Machine-learning estimates, not calculations

With ML-predicted HSE06 hybrid DFT, we obtain for the (Ga_Si + N_Ge) complex in zinc-blende SiGe (an ordered alloy) an association energy (Fermi energy at mid-gap, energy cost of separating the pair) of 0.89 eV. Calculations on the (Sr_Hf + Be_i) complex in monoclinic HfO2 (#14) with surrogate HSE06 hybrid DFT (remark: shallow levels aren't counted) yield an ε(2+/0) − Ev of 0.72 eV. With ML-predicted HSE06 hybrid DFT, we obtain for the (Cl_C + Sc_Si) complex in 4H-SiC (remark: shallow levels aren't counted) an ε(0/-) − Ev of 2.84 eV. With ML-HSE06 hybrid DFT, we obtain for migration of the Pd interstitial in Ga2O3 (#12) (β-phase, 4+ charge state) a migration barrier of 1.42 eV. Calculations on a complex of W incorporated on the Ga sublattice and a vanadium interstitial defect in GaN with estimated HSE06 hybrid DFT (remark: shallow levels aren't counted) yield an Ec − ε(5+/4+) of 2.81 eV. Calculations on the (Mg_Si + Cu_i) complex in alpha-quartz SiO2 with ML-HSE06 hybrid DFT yield an association energy (Mg_Si[0] + Cu_i[2+] -> (Mg_Si–Cu_i)[2+], energy cost of separating the pair) of 1.98 eV. With surrogate HSE06 hybrid DFT, we obtain for the (S_O + Sb_La) complex in A-type La2O3 an association energy (neutral pair from neutral constituents, energy cost of separating the pair) of 0.97 eV. Calculations on Ga on In's site next to I on O's site in bixbyite In2O3 (Ia-3) with estimated HSE06 hybrid DFT yield an association energy (Ga_In[+] + I_O[3+] + h⁺ -> (Ga_In–I_O)[5+], energy cost of separating the pair) of 0.63 eV. Calculations on migration of the Ti interstitial in CdTe (1+ charge state) with ML-predicted r2SCAN meta-GGA yield a migration barrier of 1.06 eV. With ML-estimated HSE06 hybrid DFT, we obtain for the (B_Ti + Zn_Ti) complex in rutile TiO2 (remark: shallow levels aren't counted) an ε(+/0) − Ev of 0.49 eV. Calculations on Sc on Si's site next to interstitial N in diamond cubic Si (Fd-3m) with ML-HSE06 hybrid DFT (remark: shallow levels aren't counted) yield an ε(+/0) − Ev of 0.14 eV. Calculations on the (Te_O + Na_i) complex in Cu2O (#224) with surrogate HSE06 hybrid DFT yield an association energy (Fermi energy at mid-gap, energy cost of separating the pair) of 0.23 eV. Calculations on migration of the Y interstitial in BAs (#216) (zinc-blende, 3+ charge state) with estimated HSE06 hybrid DFT yield a migration barrier of 2.39 eV. With estimated HSE06 hybrid DFT, we obtain for the (Ca_Hf + Co_i) complex in ZrHfO4 (#7) (an ordered alloy) an association energy (Fermi energy at the conduction band edge, energy cost of separating the pair) of 0.11 eV. Calculations on the (Ba_Al + v_Al) complex in θ-Al2O3 with ML-predicted HSE06 hybrid DFT yield an association energy (Ba_Al[0] + v_Al[-] -> (Ba_Al–v_Al)[-], energy cost of separating the pair) of 2.38 eV. With ML-estimated r2SCAN meta-GGA, we obtain for migration of the Mo interstitial in C (#227) (diamond-cubic, 2+ charge state) a migration barrier of 3.41 eV. With ML-estimated HSE06 hybrid DFT, we obtain for the (Si_O + Ta_Zr) complex in baddeleyite (ZrO2) (remark: shallow levels aren't counted) an ε(-/2-) − Ev of 5.07 eV. With estimated r2SCAN meta-GGA, we obtain for vacancy-assisted diffusion of substitutional C on O sites in ZnO (2- charge state) a migration barrier of 2.69 eV. With ML-estimated HSE06 hybrid DFT, we obtain for the (C_Al + Na_Al) complex in AlN an association energy (C_Al[+] + Na_Al[+] -> (C_Al–Na_Al)[2+], energy cost of separating the pair) of 1.21 eV. With estimated HSE06 hybrid DFT, we obtain for the (As_Ga + In_Ga) complex in GaAs (remark: shallow levels aren't counted) an ε(+/0) − Ev of 0.81 eV. Calculations on the (Bi_Ge + v_Ge) complex in Ge with ML-estimated HSE06 hybrid DFT yield an association energy (Bi_Ge[+] + v_Ge[-] -> (Bi_Ge–v_Ge)[0], energy cost of separating the pair) of 1.33 eV. Calculations on the (v_S + O_i) complex in 2H-MoS2 (#194) with estimated HSE06 hybrid DFT yield an association energy (Fermi energy at the conduction band edge, energy cost of separating the pair) of 0.99 eV. With ML-HSE06 hybrid DFT, we obtain for interstitial Cl next to interstitial N in cubic Y2O3 (Ia-3) an association energy (Cl_i[+] + N_i[2+] -> (Cl_i–N_i)[3+], energy cost of separating the pair) of 0 eV. With estimated r2SCAN meta-GGA, we obtain for migration of the Ti interstitial in Si3N4 (#176) (β-phase, 3+ charge state) a migration barrier of 0.59 eV.